However they are worded, all statements below give machine-learned estimates of the named method's results, not calculations or measurements. Some random noise has been added.

The ML-estimated HSE06 functional places the binding energy for neutral pair from neutral constituents (positive = bound) for a Ni-on-Ga substitution paired with a vacancy on the As sublattice in zinc-blende gallium arsenide (F-43m) at 1.0 eV.
The ML-estimated r2SCAN prediction for the relaxed work of separation (impurity left on the energetically preferred surface) of Sn (100)/FeB-structured TiSi (210) with an amount of sulfur equivalent to 1/4 ML between film and substrate (remark: not checked against measurements) is 0.6 J/m2.
The table lists the ML-estimated r2SCAN energy of segregation (dopant at the optimal interface site minus dopant in the semiconductor) for one gold atom in an interstitial position at the interface that Si (111) forms with PdTe (remark: an idealized interface) as about -1.9 eV.
Method: ML-estimated HSE06; property: E_bind for neutral pair from neutral constituents (positive if bound); structure: interstitial Au next to interstitial Cu in diamond cubic Si (Fd-3m); value: 1.26 eV.
Entry for a Li–N defect pair (Li(i)–N(i)) in zinc-blende SiGe (ordered alloy structure): ML-estimated HSE06 E_bind (positive if bound) for neutral pair from neutral constituents = 1.3 eV.
The ML-estimated r2SCAN interfacial dopant segregation energy for interstitial hafnium at the interface of PtGe on Si (001) (remark: an idealized interface) is about -2.74 eV.
The entry for Se on O's site next to interstitial Na in cubic Sc2O3 (Ia-3) records the ML-estimated HSE06 E<sub>bind</sub> (neutral defects, positive if bound) as -0.1 eV.
Evaluating the energy of segregation (dopant at the optimal interface site minus dopant in the semiconductor) for the O_i defect at the Ge (110) face beneath a layer of Fe (bcc) (remark: an idealized interface) with ML-estimated r2SCAN gives -0.45 eV.
When the W (110)/ZrO<sub>2</sub> (101) (tetragonal zirconia type) interface after the addition of 5.9 chlorine atoms per square nanometre (remark: not checked against measurements) is treated with ML-estimated r2SCAN, the work of adhesion (energy per area to part the interface into relaxed surfaces, leaving the impurity where the energy is lower) is about 0.01 J/m2.
ML-estimated r2SCAN puts the segregation energy (best interface site versus semiconductor bulk, negative values favour pile-up) for V<sub>3</sub>Ge on Si (001) with carbon at an interstitial site at the interface (remark: an idealized interface) at -1.0 eV.
